Machine-learning estimates, not calculations

Q: What does ML-predicted hybrid DFT (HSE06) give for Ga on O's site next to interstitial Na in α-quartz SiO2 in P3221 (remark: shallow levels aren't counted)?
A: The trap level E_t − E_v (3+/4+) is 0.83 eV.

Task: estimate the estimated hybrid DFT (HSE06) result for Al on C's site next to F on Si's site in 4H-SiC in P63mc.
Answer: association energy (Al_C′ + F_Si′ ⇌ (Al_C-F_Si)′′, energy cost of separating the pair) 2.59 eV

Q: What does surrogate hybrid DFT (HSE06) give for Sn substituting for In next to the Cu interstitial in CuAu-I ordered In0.5Ga0.5As in No. 115 (ordered alloy)?
A: The association energy (Sn_In• + Cu_i• ⇌ (Sn_In-Cu_i)••, energy cost of separating the pair) is -0.33 eV.

Task: estimate the surrogate hybrid DFT (HSE06) result for Sb substituting for Zr next to the Mn interstitial in baddeleyite (ZrO2).
Answer: association energy (Sb_Zr• + Mn_i•••• ⇌ (Sb_Zr-Mn_i)•••••, energy cost of separating the pair) -0.6 eV

Task: estimate the estimated hybrid DFT (HSE06) result for In substituting for Hf next to the Na interstitial in baddeleyite-type HfO2.
Answer: association energy (In_Hf′ + Na_i• ⇌ (In_Hf-Na_i)×, energy cost of separating the pair) 0.51 eV

Task: estimate the ML-predicted hybrid DFT (HSE06) result for interstitial Co next to interstitial Co in diamond cubic Si in Fd-3m (remark: shallow levels aren't counted).
Answer: donor ionization energy (0/1+) 0.37 eV

Task: estimate the surrogate hybrid DFT (HSE06) result for Mg substituting for Zn next to Na substituting for Zn in zinc blende ZnS in No. 216.
Answer: association energy (neutral defects, energy cost of separating the pair) 0.09 eV

Task: estimate the estimated hybrid DFT (HSE06) result for Ge substituting for Ga next to Nb substituting for Ga in hexagonal GaN.
Answer: association energy (Ge_Ga• + Nb_Ga× ⇌ (Ge_Ga-Nb_Ga)•, energy cost of separating the pair) 0.08 eV